Machine-learning estimates, not calculations

- P4/mmm TiAl(001) on F-43m NiMnSb(111): ML-estimated r²SCAN+rVV10 interfacial work of separation 3.7 J/m2
- P213 RhSi(111) on P63/mmc Zr(0001): ML-estimated r²SCAN+rVV10 interfacial work of separation 4.7 J/m2
- Nb5Se4 (100)/Sb2TeSe2 (0001): ML-estimated r²SCAN+rVV10 (remark: this method failed a lab check: work of separation) interfacial work of separation 0.2 J/m2
- Pt (111)/WTe2 (001): ML-estimated r²SCAN+rVV10 interfacial work of separation 1.4 J/m2
- tetragonal MoO2 (101)/TiAlN2 (001) [rock salt (100)]: ML-estimated r²SCAN+rVV10 interfacial work of separation 2.9 J/m2
- LiTl (110)/Hf3AlN (021): ML-estimated r²SCAN+rVV10 interfacial work of separation 2.1 J/m2
- Fm-3m Pt(110) on Fm-3m NaCl(100): ML-estimated r²SCAN+rVV10 (remark: this method failed a lab check: work of separation) interfacial work of separation 0.9 J/m2
- Ag (111)/HfW2 (111): ML-estimated r²SCAN+rVV10 interfacial work of separation 3.2 J/m2
- F-43m BP(110) on P-3m1 Mg3Sb2(0001): ML-estimated r²SCAN+rVV10 interfacial work of separation 0.9 J/m2
- CrB4 (101)/HfSe3 (001): ML-estimated r²SCAN+rVV10 (remark: this method failed a lab check: work of separation) interfacial work of separation 0.7 J/m2
- ScSb (100)/Ba2ZnO3 (001): ML-estimated r²SCAN+rVV10 (remark: this method failed a lab check: work of separation) interfacial work of separation 1.1 J/m2
- Cmcm Pd3S(110) on Fm-3m KBr(110): ML-estimated r²SCAN+rVV10 (remark: this method failed a lab check: work of separation) interfacial work of separation 0.8 J/m2
- Ni (001)–CaF2 (110) interface: ML-estimated r²SCAN+rVV10 (remark: this method failed a lab check: a work of adhesion's change between two substrates) interfacial work of separation 0.7 J/m2
- Fm-3m YP(100) on Fm-3m Rh2P(110): ML-estimated r²SCAN+rVV10 interfacial work of separation 1.8 J/m2
- YPd3 (110)/SnO2 (110): ML-estimated r²SCAN+rVV10 (remark: this method failed a lab check: work of separation) interfacial work of separation 2.3 J/m2
- Ca3VN3 (001)/Ca3BN3 (110): ML-estimated r²SCAN+rVV10 interfacial work of separation 1.8 J/m2